Estimates, from a fitted model

For each compound: ML-estimated melting point [K]; ML-estimated Debye temperature [K]; ML-estimated Young's modulus [gigapascals]
Ge₂MoO₅: 1200 400 104
Sr2BrCl3: 1000 225 38.9
SrSiI₆: 620 112 16.9
lutetium gallium garnet (Lu₃Ga₅O₁₂): 2100 505 234
K₃BiBr₆: 770 134 16.7
LaFe₅: 1500 311 118
I2O7: 460 275 58
Cs₃Tb₃Mn₂S₈: 1700 211 49.1
Na₃Tl: 570 152 14.2
P4/mbm Dy₂₆Ru₈Al₉: 1200 222 83
AgYF₄: 1200 316 77
Y₀.₂₃Zr₀.₇₇: 1700 273 91
Pr₂₆Co₈In₉: 970 179 56
Pna2₁ C₁₄Hg₁₆CuF₁₂N₂O₂: 610 145 23.9
Ia-3d Eu₃Sc₅O₁₂: 2400 508 209
YbCd₂: 1000 183 59
LiO₃Br: 570 322 48.0
Y₂Mg₈CdSi₂Ge₄: 1400 425 110
F2: 78 157 8.9
AsCl5: 250 149 11.5
ordered SrCuSe₀.₅S₁.₅: 1200 276 68
KHgCl₃: 570 156 22.3
Ni₃(BiO₃)₂: 1500 341 133
I2₁3 Co₃Sc₂Se₂: 1500 355 141